Estimates from a network trained on simulations for materials that may not exist (not calculations)

At the ML-r²SCAN+rVV10 with HSE06 band edges level, cadmium-site zirconium in monoclinic Cd2Ge2As3P (C2) (remark: further charges may be stable) shows a (+1/0) charge transition level below the CBM of 0.07 eV. At the ML-r²SCAN with HSE06 band edges level, N on O's site in AcLa7C8O16 (Pbcn) (remark: further charges may be stable) shows a (+1/0) charge transition level below the CBM of 2.90 eV. According to ML-HSE06, magnesium-site iron in cubic trimagnesium diphosphide (remark: further charges may be stable) has a (+1/0) charge transition level below the CBM of 1.49 eV. At the ML-DD-RSH-CAM level, vanadium-site molybdenum in tetragonal ScVO4 (scandium orthovanadate) (I41/a) (remark: further charges may be stable) shows a (+1/0) charge transition level below the CBM of 1.05 eV. At the ML-r²SCAN with HSE06 band edges level, the hydrogen interstitial in rhombohedral Ca3MoO6 (R-3) (remark: further charges may be stable) shows a (+1/0) charge transition level below the CBM of 1.00 eV. According to ML-DD-RSH-CAM, germanium-site nitrogen in orthorhombic Li4GeO4 (lithium orthogermanate) (Cmcm) (remark: further charges may be stable) has a (+1/0) charge transition level below the CBM of 4.20 eV. According to ML-HSE06, the hydrogen interstitial in cubic Ca4Sb6O19 (I23) (remark: further charges may be stable) has a (+1/0) charge transition level below the CBM of 0.09 eV. According to ML-r²SCAN with HSE06 band edges, silicon-site arsenic in kesterite Ag2ZnSiSe4 (remark: further charges may be stable) has a (+1/0) charge transition level below the CBM of 0.81 eV. According to ML-r²SCAN with HSE06 band edges, the hydrogen interstitial in orthorhombic ordered Sn0.875Ge0.125O2 (Immm) (remark: further charges may be stable) has a (+1/0) charge transition level below the CBM of 0.00 eV. According to ML-r²SCAN+rVV10 with HSE06 band edges, Mo on Sn's site in SnS2 (R-3m) (remark: further charges may be stable) has a (+1/0) charge transition level below the CBM of 1.46 eV. According to ML-r²SCAN with HSE06 band edges, nitrogen-site oxygen in orthorhombic Si2(CN2)N2 (Aea2) (remark: further charges may be stable) has a (+1/0) charge transition level below the CBM of 2.98 eV. At the ML-HSE06 level, nitrogen-site selenium in tetragonal SrBe2N2 (I4/mcm) (remark: further charges may be stable) shows a (+1/0) charge transition level below the CBM of 0.06 eV.